Estimates, from a fitted model

Columns: ML-estimated volume per atom [Å³]; ML-estimated room-temperature thermal conductivity [W/(m K)]
EuH2ClO2 is 12.27 3.5
Ca0.5TaO2.76N0.24 is 12.27 1.9
Na2PdH6O6 (space group P-3) is 9.13 1.9
Mg0.05Fe0.95SbS is 16.89 6.1
Pr(SeO3)F (space group P21/m) is 15.02 1.5
Ca2TiMn4Mo3O18 is 13.08 1.7
Li9Ta2Lu3Ti6O26 is 10.80 1.7
Eu3Ir2 is 25.9 3.4
Tm2MoS6 (space group C2/c) is 21.6 2.2
K2LaF5 is 17.31 1.9
K4ZrS4 is 30.7 1.3
Nb0.94Ti0.06 is 18.01 28
Ir9H10 is 8.50 44
Cd3Sn3Se9NO4 is 25.3 0.9
SrTm2Se4 is 26.8 1.7
ZnBr3S4N3 is 24.4 1.5
O8Pt5C4S16K8 is 22.3 1.6
ordered Ba0.75Ca0.25Se is 33.2 2.7
NdBiO4 (space group C2/c) is 14.10 3.4
K2TmO3 (space group Cmc21) is 17.81 2.4
Cs3PTe3O13 is 16.57 1.4
SO is 19.49 4.3
La3Ni0.5Cu1.5B2N2.9 is 14.99 12
Hg2Ru is 19.70 20